Machine-learning estimates, not calculations

PrHg(110) on top of Sr<sub>3</sub>V<sub>2</sub>O<sub>8</sub>(01-12) / ML-r²SCAN+rVV10 (remark: this method failed a lab check: work of separation) / work of separation 1.33 J/m²
Pd(111) on ZnAl2O4(001) (spinel structure) / ML-r²SCAN+rVV10 (remark: this method failed a lab check: a work of adhesion's change between two substrates) / work of separation 1.14 J/m²
Im-3m Nb(100) on R-3c Al2O3(01-12) / ML-r²SCAN+rVV10 (remark: this method failed a lab check: work of separation) / work of separation 1.73 J/m²
P63/mmc Zr(0001) on R-3m CuCrO2(11-20) / ML-r²SCAN+rVV10 (remark: this method failed a lab check: work of separation) / work of separation 3.31 J/m²